Surrogate-model predictions

[ML-predicted hybrid DFT (HSE06)] wurtzite GaN [P63mc], Mn on Ga's site next to interstitial O: binding energy (positive if they attract) (between neutral defects) = 0.94 eV
[ML-predicted hybrid DFT (HSE06)] 4H-silicon carbide, complex formed by a Si vacancy defect and a substitutional Te impurity at the C site (Vac_Si–Te_C): binding energy (positive if they attract) (between neutral defects) = 6.76 eV
[ML-predicted hybrid DFT (HSE06)] c-boron arsenide, complex formed by a substitutional La impurity at the B site and a substitutional Al impurity at the B site (La_B–Al_B): binding energy (positive if they attract) (between neutral defects) = -0.06 eV
[ML-predicted hybrid DFT (HSE06)] germania (GeO2) [P3_121], B_i migration, α-quartz, q=+1: migration barrier = 1.52 eV
[estimated hybrid DFT (HSE06)] zinc(II) oxide (ZnO), In_i migration, q=+3: migration barrier = 1.17 eV
[surrogate hybrid DFT (HSE06)] rutile SnO2 [P42/mnm], Se on O's site next to interstitial Cl (remark: shallow levels aren't counted): transition level above valence band (+3/+1) = 0.76 eV
[ML-predicted hybrid DFT (HSE06)] beta-Si3N4 [P63/m], Te on N's site next to Ti on Si's site (remark: shallow levels aren't counted): transition level above valence band (+2/+1) = 0.61 eV
[ML-estimated DFT (r2SCAN)] stannous oxide (SnO) [P4/nmm], Ti_i migration, tetragonal, q=+2: migration barrier = 0.9 eV